Rough figures, taken from calculations and perturbed at random.

The approximate r2SCAN functional places the solute-vacancy binding energy (positive if they attract) for diffusion of Al-site Cr via Al vacancies in fcc Al (remark: The lowest form has the vacancy as far from the guest as the definition allows, so they may repel, and be kept together only by the definition) at 0.12 eV.
Applied to Ge migration by the vacancy mechanism in Cu (Fm-3m, fcc, on Cu's site, paired with a vacancy of Cu), approximate r2SCAN gives the solute-vacancy binding energy (positive if they attract) as 0.24 eV.
For the solute-vacancy binding energy (positive if they attract) of diffusion of Pt-site Ni via Pt vacancies in fcc Pt, approximate r2SCAN yields about 0.03 eV.
When diffusion of Ti-site Zn via Ti vacancies in hcp Ti is treated with approximate r2SCAN, the solute-vacancy binding energy (positive if they attract) is about 0.0 eV.
For reference, the approximate r2SCAN solute-vacancy binding energy (positive if they attract) for diffusion of Ir-site Mg via Ir vacancies in fcc Ir is about -0.04 eV.
Density functional theory with approximate r2SCAN puts the solute-vacancy binding energy (positive if they attract) for diffusion of Ir-site Mo via Ir vacancies in fcc Ir at -0.10 eV.
We report the approximate r2SCAN solute-vacancy binding energy (positive if they attract) for diffusion of W-site Ga via W vacancies in bcc W as about 0.4 eV.
Turning to Ti migration by the vacancy mechanism in Nb (Im-3m, bcc, on Nb's site, paired with a vacancy of Nb), the approximate r2SCAN solute-vacancy binding energy (positive if they attract) amounts to about 0.18 eV.
We report the approximate r2SCAN solute-vacancy binding energy (positive if they attract) for diffusion of W-site Co via W vacancies in bcc W as 0.09 eV.
Question: For diffusion of Ru-site Re via Ru vacancies in hcp Ru, what is the solute-vacancy binding energy (positive if they attract) in approximate r2SCAN? Answer: about 0.1 eV.
In the case of diffusion of Pt-site Ru via Pt vacancies in fcc Pt (remark: The final single points moved r2SCAN's barrier by -0.27 eV, so it depends on the k-points, or on which electronic state a run finds), the solute-vacancy binding energy (positive if they attract) from approximate r2SCAN is 0.0 eV.
Result for diffusion of Ru-site Sn via Ru vacancies in hcp Ru, approximate r2SCAN level, solute-vacancy binding energy (positive if they attract): 0.6 eV.
The approximate r2SCAN number for the solute-vacancy binding energy (positive if they attract) of diffusion of Rh-site Ni via Rh vacancies in fcc Rh is about -0.01 eV.
Based on approximate r2SCAN, the solute-vacancy binding energy (positive if they attract) for diffusion of Al-site Cr via Al vacancies in fcc Al (remark: The lowest form has the vacancy as far from the guest as the definition allows, so they may repel, and be kept together only by the definition) is estimated at about 0.1 eV.
For the solute-vacancy binding energy (positive if they attract) for diffusion of Ta-site Mg via Ta vacancies in bcc Ta, the approximate r2SCAN value is 0.2 eV.
With approximate r2SCAN, the solute-vacancy binding energy (positive if they attract) for diffusion of Ru-site Mg via Ru vacancies in hcp Ru is about 0.3 eV.
This section concerns diffusion of W-site Zn via W vacancies in bcc W, whose solute-vacancy binding energy (positive if they attract) in approximate r2SCAN is 0.32 eV.
